Surrogate-model predictions for real and hypothetical materials:

## Cu6Ga2In4Zr9Te24 (P-42m)
ML-r2SCAN results
formation energy with spin-orbit coupling: -0.68 eV/atom

## O3-type potassium chromite
ML-r2SCAN results
vibrational free energy (50 K): 63.8 meV/atom

## InAlAc2O6 (R-3)
ML-r2SCAN results
electron Frohlich coupling: 1.90

## K18Mg3BeSe12S (P-1)
ML-r2SCAN+rVV10 results
distance to the next valence band: 0.004 eV

## Na4CoEuO5 (P42/mmc)
ML-r2SCAN+U results
Young's modulus: 100 GPa

## Pt4Cu3Fe3O12 (P21)
ML-r2SCAN+U results
lead of parallel spins over the best other order: -105 meV per magnetic atom

## Ca2FeOsO6 (Cm), neutral O vacancy
ML-r2SCAN results
change of the net moment by a vacancy: 0.021 μB

## WZn2BaN4 (P21)
ML-r2SCAN shifted to the HSE06 gap results
refractive index at long wavelengths: 2.45

## NiCdP2O7 (C2)
ML-r2SCAN results
density: 4.56 g/cm³

## MgZr4N2Se (P-6m2)
ML-r2SCAN results
highest plasma frequency: 3.27 eV

## GaIn5Mg6 (C2/m)
ML-r2SCAN results
reflectance (dip in reflectance): 73.6 %

## Pd29Sc6Mg3Gd2 (P4/mmm)
ML-r2SCAN results
interband ε2 (1 eV): 15.1

## BiTe2O5I (C2221)
ML-r2SCAN results
gap slope with pressure: 5 meV/GPa

## I4/mmm Sm2O2Te(101) on F-43m GaAs(111)B, fit 2
ML-r2SCAN+rVV10 results
interface dipole: -2.33 eV

## AlCdSbTe (R3m)
ML-r2SCAN+rVV10 results
vibrational free energy (1000 K): -461 meV/atom

## Co10MgO15 (Cmce)
ML-r2SCAN results
Curie Weiss temperature: -172 K

## Mo2TiBa3O9 (C2/m)
ML-r2SCAN+U results
distance to the next conduction band of its spin: 0.10 eV

## In3IO5 (Cmcm)
ML-r2SCAN results
highest longitudinal phonon frequency at gamma: 652 cm-1

## RuSn5Ag5Mg7 (R3m)
ML-r2SCAN results
least unscreened plasma energy over polarisations: 3.64 eV

## Ag2ZnHfS4 (Pmn21), (010) surface
ML-r2SCAN+rVV10 results
estimated gap at face: 1.97 eV

## Cr2WSi (P4/mmm)
ML-r2SCAN results
interband ε2 (1.25 eV): 30.9

## Ca3SiO (Pm-3m)
ML-HSE06 results
electronic polarisability: 19.6 Å³ per formula unit

## Al5Ga3 (Cmmm)
ML-r2SCAN results
interband ε2 (0.75 eV): 79

## HfTe3(001) with a NbSb2(20-1) overlayer
ML-r2SCAN+rVV10 results
contact potential: -0.03 eV